Properties predicted by machine learning for materials that may not exist (not simulated directly):

Calculations on La6Al23Ga3Pd6 [C2] with ML-DFT-r2SCAN yield a shear modulus of elasticity of 57 GPa. With ML-DFT-r2SCAN, we obtain for Ti3MoN6 [Ia-3] a shear modulus of elasticity of 139 GPa. Calculations on warwickite-type MgInO(BO3) with ML-DFT-r2SCAN yield a shear modulus of elasticity of 66 GPa. Calculations on Lu5SeS4 [R-3m, No. 166] with ML-r2SCAN+rVV10 yield a shear modulus of elasticity of 50 GPa.